hexagonal MnBi(10-10)/cubic NdZn(110) junction by ML-r2SCAN+rVV10 (remark: this method failed a lab check) -> work of separation 1.68 J/m2
silver cobalt zirconium oxide AgCoZrO4 in Imma, no. 74, (1 1 0)-oriented surface, from the bulk band edges by ML-r2SCAN+U -> ionization potential (IP) 5.21 eV
melt-quenched amorphous Ge18S82 by ML-DFT-HSE06 (remark: a learned potential made the glass) -> predicted band gap excluding tail states 3.22 eV
body-centered cubic V, isolated Sb impurity by ML-DFT-r2SCAN -> enthalpy of solution from the pure element -0.88 eV
strontium yttrium oxide Sr2Y2O5 in Cmcm, no. 63 by ML-DFT-r2SCAN -> electronic part of the relative permittivity at the r²SCAN level 3.67
interface of In0.5Al0.5As0.375Sb0.625 with Hg0.375Zn0.25Cd0.375S0.75Te0.25, (001) orientation, at the in-plane lattice constant of InAs by ML-HSE06 + SOC (remark: this method failed a lab check) -> ΔEv (In0.5Al0.5As0.375Sb0.625 relative to Hg0.375Zn0.25Cd0.375S0.75Te0.25) 0.68 eV
a-Al50Mo35Ni4Si11 by ML-DFT-r2SCAN (remark: a learned potential made the glass; the modulus is about 15% above a fully relaxed glass's) -> modulus of elasticity 161 GPa
CaSc7Bi8Te16 in C2/m by ML-r2SCAN+rVV10 -> shear modulus of elasticity 19.2 GPa
Sc7TaZn6RuPt3 in Cmmm, no. 65, neutral platinum vacancy, Pt-rich by ML-DFT-r2SCAN -> formation enthalpy 3.29 eV
interface of LaScO3 with YScxLu1−xO3 (x = 0.5), (001) orientation, at the in-plane lattice constant of SrHfO3 by an ML model of a dielectric-dependent hybrid + SOC (remark: this method failed a lab check) -> ΔEc (YSc0.5Lu0.5O3 relative to LaScO3) 0.57 eV
LaBi3In4 intermetallic in P4/mmm, no. 123, (1 0 0)-oriented surface by ML-DFT-PBEsol -> surface energy σ 0.44 J/m2
a-B15Ni85 by ML-DFT-r2SCAN (remark: a learned potential made the glass) -> dens. 8.62 g/cm^3